Properties predicted by machine learning for real and hypothetical materials (not simulated directly).

Task: estimate the ML-r2SCAN with HSE06's shift result for a-(GeO₂)₀.₃₈₅(SrO)₀.₃₅₄(WO₃)₀.₂₁₉(Al₂O₃)₀.₀₄₂ (remark: a learned potential made the glass; this method failed a lab check).
Answer: estimated Eg (Tauc) 4.7 eV

Q: What does ML-HSE give for the (201) surface of PrB2O4Cl (P21) (from the bulk band edges) (remark: 4f levels left out)?
A: The ionization potential is 8.3 eV.

Task: estimate the ML-r²SCAN result for ordered Ba₀.₁₂₅Sr₀.₈₇₅CrO₄ (P1, #1) (remark: without LO-TO splitting).
Answer: maximum zone-center phonon frequency (no LO-TO splitting) 978 cm^-1

Q: What does ML-r2SCAN+rVV10 give for Pd(111) on SnO2(101) (rutile structure) (remark: this method failed a lab check)?
A: The interface separation energy is 1.8 J m⁻².